Formula & Symmetry & Case & Method & Remark & Result \\
\hline
La2MnO6Zr & P2_1/c, #14 & for T = 300 K & ML-r2SCAN+U & - & median group velocity vg of the heat carriers 2.90 km/s \\
CaIn2P2 & P6_3/mmc, #194 & - & ML-HSE06 & - & estimated smallest direct band-gap energy Eg,dir 1.33 eV \\
LaZn5 on AlGaAs2(110) & - & - & ML-r2SCAN with HSE06 band edges & this method failed a lab check & EF − Ev at the interface 0.88 eV \\
BaSrCa2O4 & P2/m & at 300 K & ML-r2SCAN+rVV10 & - & anharmonic phonon linewidth as a percentage of phonon frequency (weighted by heat capacity) 4.52 \\
PdIrZn & C2/m & - & ML-r²SCAN & - & interband part of Im ε(ω) at a photon energy of 1.25 eV 41.0 \\
Au13Cu3In4Sr3 & F222, #22 & - & ML-r²SCAN & - & optical reflectivity R at 650 nm 70.7 % \\
As2MgPd8 & C2/m, #12 & - & ML-r²SCAN & - & interband part of Im ε(ω) at a photon energy of 2 eV 17.3 \\
GaTi5 & Cmmm, #65 & - & ML-r²SCAN & - & interband part of Im ε(ω) at a photon energy of 3 eV 15.8 \\
Ir3NiSc4Sr2 & P-4m2, #115 & - & ML-r²SCAN & - & density 7.67 g/cm^3 \\
CoGa2Ni9 & P4/mmm, #123 & - & ML-r²SCAN & - & plasmonic quality factor −ε1/ε2 at 633 nm 0.59 \\
Br2Ga11H10O3 & P2_1, #4 & - & ML-r2SCAN+rVV10 & - & estimated smallest direct band-gap energy Eg,dir 1.69 eV \\
Zr3GeN & Pm-3m & - & ML-r²SCAN & - & lightness (L*) 74.2 \\
Ni5Pd & Pbam & - & ML-r²SCAN & - & spin polarization at the Fermi level -79 % \\
zircon-type holmium arsenate & - & - & ML-r²SCAN & - & refractive index (RI) 1.83 \\
Cu2SeTe4Zn & I-42m, #121 & - & ML-r2SCAN+rVV10 and r2SCAN & - & absolute infrared intensity of the most intense band 289 km/mol \\
Rb2LiAsF6 & Fm-3m & - & ML-r²SCAN & - & formation energy per atom including spin-orbit coupling -2.70 eV/atom \\
Al3BaLa2 & P4/mmm, #123 & - & ML-r²SCAN & - & universal anisotropy index A^U 2.12 \\
BiCu3Hf4 & I4/mmm, #139 & - & ML-revTPSS & - & average volume per atom 18.8 Å³ per atom \\
As4CuNdNi4 & Cm, #8 & - & ML-r²SCAN & - & bulk/shear modulus ratio 2.74 \\
Be9In6Ir4O20Rb & C2/m, #12 & - & ML-r²SCAN & - & C33 198 GPa \\
Li2GeSe3 & Pmna & interstitial Li & ML-DD-RSH-CAM & further charges may be stable & donor level (+1/0) below Ec 0.46 eV \\
silver diphosphide & P2_1/c, #14 & for T = 300 K & ML-r²SCAN & - & polycrystalline lattice thermal conductivity (100 nm grain size) 0.89 W/m·K \\
CuHfSc3 & Cmcm, #63 & - & ML-r²SCAN & - & density 5.97 g/cm^3 \\
Ca5Ag2Ge2 & Cmce & - & ML-r²SCAN & - & R at the reflectance dip 42.3 % \\